Estimates, from a fitted model

Just to confirm, the room-temperature ML-estimated isotropic shear modulus of LaCl2.3F0.7 is 19.9 GPa.